Estimates, from a fitted model

Table. ML-estimated C_44 [GPa].
cubic LuGa4H (F-43m, No. 216) is 44.5
MnH4C2 is 12.5
cubic In4Cu (Fm-3m, No. 225) is 12.9
NaMgS2IO10 is 26.8
KNiSn3F9 is 14.0
F2 is 1.66
Rb2AgBiCl6 is 7.9
Cr0.95Al0.05 is 106